{"formula": "Na2Li3InI6", "sg": "C2/m", "xc": "ML-hybrid DFT (HSE06)", "estimated energy band gap [eV]": 3.24}